Calculated results with some random noise added

Compound  Space group  Case  Method  Remark  Result
HfO2 (hafnium oxide)  Pca2_1  hafnium vacancy complexed with a titanium-for-hafnium substitution  approximate DFT-HSE06  Ti_Hf–v_Hf can rearrange into a lower defect; v_Hf can rearrange into a lower defect  pairing energy (positive if bound) for Ti_Hf⁰ + V_Hf²⁻ -> (Ti_Hf-V_Hf)²⁻ 0 eV
monoclinic ZrO2  P21/c  La on Zr's site next to Nb on Zr's site  approximate DFT-HSE06  -  pairing energy (positive if bound) for E_F = E_v + E_g/2 -0.2 eV
wurtzite AlN  -  nitrogen self-interstitial complexed with a zirconium-for-aluminum substitution  approximate DFT-HSE06  -  pairing energy (positive if bound) for Zr_Al⁺ + N_i⁺ -> (Zr_Al-N_i)²⁺ -0.26 eV
4H-SiC  P63mc  Ga on Si's site next to S on C's site  approximate DFT-HSE06  -  pairing energy (positive if bound) for neutral defects 3.06 eV
beta-Ga2O3  C2/m  zirconium-for-gallium substitution complexed with a zinc-for-gallium substitution  approximate DFT-HSE06  -  pairing energy (positive if bound) for neutral defects 3.56 eV